Crystal; Theory; Remark; Work of adhesion [J/m2]
AgAsP2Te6 bilayer; ML-r²SCAN+rVV10; this method failed a lab check; 0.317
AuSe bilayer; ML-r²SCAN+rVV10; this method failed a lab check; 0.400
HfGeTe4 bilayer; ML-r²SCAN+rVV10; this method failed a lab check; 0.345
As2Se2S bilayer; ML-r²SCAN+rVV10; this method failed a lab check; 0.313
TaPdGe2 bilayer; ML-r²SCAN+rVV10; this method failed a lab check; 0.412
AlHBr2 bilayer; ML-r²SCAN+rVV10; this method failed a lab check; 0.174
bilayer CrBr3; ML-r²SCAN+rVV10; this method failed a lab check; 0.202
TaS4I bilayer; ML-r²SCAN+rVV10; this method failed a lab check; 0.254
IrF4 bilayer; ML-r²SCAN+rVV10; this method failed a lab check; 0.288
BL Al2Ge2O5(OH)4 (SG #1); ML-r²SCAN+rVV10; this method failed a lab check; 0.402
MoAg2Se4 bilayer; ML-r²SCAN+rVV10; this method failed a lab check; 0.290
bilayer Hg2N; ML-r²SCAN+rVV10; this method failed a lab check; 0.396
Ga2S5 bilayer; ML-r²SCAN+rVV10; this method failed a lab check; 0.294
bilayer HfTe2; ML-r²SCAN+rVV10; this method failed a lab check; 0.310
NbLuBr5 bilayer; ML-r²SCAN+rVV10; this method failed a lab check; 0.205
FeS bilayer; ML-r²SCAN+rVV10; this method failed a lab check; 0.329
ZnTeO3(H2O) bilayer; ML-r²SCAN+rVV10; this method failed a lab check; 0.382
ZnPSe3 bilayer; ML-r²SCAN+rVV10; this method failed a lab check; 0.260
bilayer NbTeS; ML-r²SCAN+rVV10; this method failed a lab check; 0.378
AlSe bilayer; ML-r²SCAN+rVV10; this method failed a lab check; 0.224
bilayer TaNiTe2; ML-r²SCAN+rVV10; this method failed a lab check; 0.372
bilayer ReSeS; ML-r²SCAN+rVV10; this method failed a lab check; 0.333
FeOI bilayer; ML-r²SCAN+rVV10; this method failed a lab check; 0.258
bilayer Cd(OH)2; ML-r²SCAN+rVV10; this method failed a lab check; 0.549
NbOsTe4 bilayer; ML-r²SCAN+rVV10; this method failed a lab check; 0.374
Ta2FeS6 bilayer; ML-r²SCAN+rVV10; this method failed a lab check; 0.330
Nb3Cl8 bilayer; ML-r²SCAN+rVV10; this method failed a lab check; 0.232
bilayer HgCdAsCl; ML-r²SCAN+rVV10; this method failed a lab check; 0.368
NbSeS bilayer; ML-r²SCAN+rVV10; this method failed a lab check; 0.370
InS2 bilayer; ML-r²SCAN+rVV10; this method failed a lab check; 0.288
PbAs2S4 bilayer; ML-r²SCAN+rVV10; this method failed a lab check; 0.296
SnGeSe bilayer; ML-r²SCAN+rVV10; this method failed a lab check; 0.330